Estimated by a model fitted to DFT

Crystal  Functional  Remark  Work of separation [J/m²]
P6/mmm FeSn(0001) on Fm-3m Al(111)  ML-predicted r2SCAN+rVV10  -  2.8
MgO (100) (Fm-3m)/PbCl2 (101) (Pnma)  ML-predicted r2SCAN+rVV10  -  0.3
ZrH2 (101) (I4/mmm)/Li (110) (Im-3m)  ML-predicted r2SCAN+rVV10  -  1.4
CaGa2As2 (10-14) (R-3m)/RbLuO2 (10-14) (R-3m)  ML-predicted r2SCAN+rVV10  -  0.7
Fm-3m Al(111) on Pm-3m YbPd(110)  ML-predicted r2SCAN+rVV10  -  2.3
SrGa4 (112) (I4/mmm)/TiPtGe (100) (F-43m)  ML-predicted r2SCAN+rVV10  this method failed a lab check: work of separation  2.3
YbSi2 (11-20) (P6/mmm)/Mo3Al2C (100) (P4_132)  ML-predicted r2SCAN+rVV10  -  2.9
Ir (110) (Fm-3m)/SrCuAs (0001) (P6_3/mmc)  ML-predicted r2SCAN+rVV10  this method failed a lab check: work of separation  1.7
Fm-3m Pt(111) on R-3m RbSmS2(10-11)  ML-predicted r2SCAN+rVV10  this method failed a lab check: work of separation  1.2
Co2FeAl (111) (Fm-3m)/InS (010) (Pnnm)  ML-predicted r2SCAN+rVV10  this method failed a lab check: work of separation  2.7
Al (111) in contact with C40-structured NbSi2 (11−21)  ML-predicted r2SCAN+rVV10  this method has passed no lab check, and failed one on pairs that react  2.7
RuB2 (100) (Pmmn)/Ni3N (10-11) (P6_322)  ML-predicted r2SCAN+rVV10  -  4.5
Ta (100) (Im-3m)/LiF (100) (Fm-3m)  ML-predicted r2SCAN+rVV10  this method failed a lab check: work of separation  0.4
TiTc (100) (Pm-3m)/ZnO2H2 (001) (P2_12_12_1)  ML-predicted r2SCAN+rVV10  this method failed a lab check: work of separation  1.9
NbAu2 (11-20) (P6/mmm)/CuAl (10-1) (C2/m)  ML-predicted r2SCAN+rVV10  -  3.1
HoRh (100) (Pm-3m)/Ti2AlN (0001) (P6_3/mmc)  ML-predicted r2SCAN+rVV10  -  4.7
Pm-3m TaIr3(100) on P21/m ZrSe3(001)  ML-predicted r2SCAN+rVV10  this method failed a lab check: work of separation  2.2
FeRh (110) (Pm-3m)/Ni3Se2 (10-11) (R32)  ML-predicted r2SCAN+rVV10  -  2.3
P42/mnm CoGa3(001) on Pm-3m KMgF3(100)  ML-predicted r2SCAN+rVV10  this method failed a lab check: work of separation  0.5
Pm-3m NiAl(110) on Fm-3m ScSb(100)  ML-predicted r2SCAN+rVV10  -  1.6
HfTe2 (0001) (P-3m1)/CuGaSe2 (110) (I-42d)  ML-predicted r2SCAN+rVV10  this method failed a lab check: work of separation  0.2
ErSb (100) (Fm-3m)/PdTe (10-10) (P6_3/mmc)  ML-predicted r2SCAN+rVV10  -  0.7
Ta2Se3 (10-1) (P2_1/m)/Nb3Al2C (110) (P4_132)  ML-predicted r2SCAN+rVV10  -  1.6
TaO2 (100) (P4_2/mnm)/Ni (111) (Fm-3m)  ML-predicted r2SCAN+rVV10  -  1.8